Estimates, from a fitted model

# ML-estimated band gap [electron volts]; ML-estimated coefficient of thermal conductivity [W m⁻¹ K⁻¹]; ML-estimated melting point [K]; ML-estimated bulk modulus [GPa]; ML-estimated atomic volume Ω [Å³]
Na₃CoC₆O₆ (P2₁/c) | 3.23 2.67 851 36 14.00
La₂TmBrO₄ | 5.08 2.85 2153 77 18.13
Zn₀.₃Hg₀.₇Se | 0.47 0.93 1146 55 26.6
SrGd₂IrO₆ | 0.95 3.06 1964 150 13.40
K₉BiTe₆ | 1.28 0.65 1036 16 40.1
Rb₂Sr₀.₉₉Ca₀.₀₁Se₂O₈ | 4.97 1.15 1092 36 16.67
Li₆MgAg₂SnTe₇ | 1.27 0.76 986 28 26.3
Ba₃Fe₂O₆ | 2.45 2.78 1769 100 16.55
Sn₀.₃Ge₀.₇Se | 1.00 0.82 820 35 24.3
ZrPCl | 1.40 5.3 1334 32 22.9
CsInEr2S7 | 2.49 1.08 1325 40 25.5
Rb₅Mg₂Br₃Cl₆ | 6.66 0.88 853 20 31.0
Ba₂RbTa₃O₁₀ | 3.65 1.79 1865 100 15.05
Cs₃BSe₃ | 2.96 0.58 809 12 38.3
CsF₃ | 3.65 0.74 437 14 20.6
Sc₁.₅Sb₀.₅Se₃ | 1.05 1.29 1465 50 24.5
MgHgSiSe₄ | 2.31 0.75 1121 41 25.3
Rb2ZrBiBr5Cl4 | 2.88 0.352 707 13 33.5
MoSe₀.₄₉Te₁.₅₁ | 1.09 12.1 1433 43 23.8
NbCu2Te3 | 0.89 2.95 1170 32 25.2
Ba₂Zn₇Br₃N₅ | 2.45 2.08 1302 61 18.84
Cs4GeS4 (P-43n) | 3.15 0.57 1006 16 35.9
Ba₂ZnS₅ | 2.76 1.12 1296 42 25.8
La₂MgMo₃IrO₁₅ | 2.01 1.88 1418 80 13.83